Estimates from a network trained on simulations for materials that may not exist

Calculations on the (10-14) surface of Ta6VS12 in R-3 with ML-r2SCAN yield a surface energy of 0.59 J/m².
Calculations on a (011) slab of Y-Ag-Au-In compound YAgAuIn in P$\bar{1}$, #2 with ML-r2SCAN yield a surface energy of 1.03 J/m².
With ML-r2SCAN+D3, we obtain for melt-quenched amorphous Se-As-Al (32 at.% As and 8 at.% Al, balance Se) (remark: a learned potential made the glass) a formation energy of -0.16 eV/atom.
With ML-r2SCAN, we obtain for Lu2Sc12Cu2Ir10Pt3 in P1 a bulk modulus of 158 GPa.
Calculations on ordered Mg$_{0.5}$Zn$_{0.25}$Hg$_{0.25}$S in I$\bar{4}$, #82 with ML-G0W0 with spin-orbit coupling yield a predicted band gap of 3.37 eV.
With ML-r2SCAN+rVV10 with HSE06 band edges, we obtain for Pmn2$_{1}$ Cu$_{2}$CdSiS$_{4}$(010) with a P4/nmm Ba$_{2}$OTe(001) overlayer a valence offset (film less substrate) of 0.69 eV.
Calculations on Ba$_{3}$Fe$_{2}$O$_{8}$ (barium iron oxide) in P2/m, #10 with ML-r2SCANh yield a predicted band gap of 1.51 eV.
With ML-r2SCAN+rVV10, we obtain for the (210) surface of AsH4HSiTe2 in Pc a surface energy of 0.17 J/m².
With ML-PBEsol, we obtain for the Nb-Re-Ru-Au compound Nb$_{2}$ReRuAu$_{2}$ in Pmma, #51 a shear modulus of 69 GPa.
Calculations on a La$_{\mathrm{Ca}}$ center in dicalcium silicate in I4/mmm, #139 with ML-DD-RSH-CAM (remark: further charges may be stable) yield a transition level above valence band (+1/0) of 7.29 eV.
With ML-r2SCAN+rVV10, we obtain for Ba12Sb4TeC2S in P3m1 a hole mass of 1.12 m_e.
Calculations on Fe3 In3 La12 Pd2 Sm1 in Immm with ML-r2SCAN yield a shear modulus of 16.8 GPa.
With ML-r2SCAN+rVV10 with HSE06 band edges, we obtain for a chromium(100) contact to single-layer phosphorene (remark: this method failed a lab check) an electron barrier of 0.89 eV.
Calculations on melt-quenched amorphous lutetium titanium lanthanum aluminum oxide (Lu$_{0.56}$Ti$_{0.23}$La$_{0.12}$Al$_{0.09}$O$_{1.615}$) with ML-r2SCAN with HSE06's shift (remark: a learned potential made the glass; this method failed a lab check) yield a predicted Tauc gap of 4.50 eV.
With ML-r2SCAN+rVV10 with HSE06 band edges, we obtain for I$\bar{4}$ CZTS(001) with a R$\bar{3}$m KYS$_{2}$(10$\bar{1}$4) overlayer, coincidence cell 2 a valence offset (film less substrate) of -1.14 eV.
Calculations on P4$_{2}$/mnm magnesium fluoride (101) on top of Fm$\bar{3}$m cesium hexachlorostannate (100) with ML-r2SCAN+rVV10 (remark: this method failed a lab check) yield a work of separation of 0.18 J/m².